Estimated by a model fitted to DFT

With ML-predicted HSE06, we obtain for Zr_int with charge +2 in ZnTe (space group F-43m) (zinc-blende) a diffusion barrier of 1.53 eV. With surrogate r2SCAN, we obtain for N substituting C and migrating via a C vacancy in the +1 charge state in 4H-SiC a kinetic barrier to long-range diffusion of 4.06 eV. With surrogate r2SCAN, we obtain for O_Si bound to a nearest-neighbour Si vacancy in CoSi2 (fluorite-type) a migration barrier of 1.92 eV. With surrogate r2SCAN, we obtain for Cr interstitial carrying total charge 0 in HfO2 (monoclinic) a migration barrier of 2.58 eV.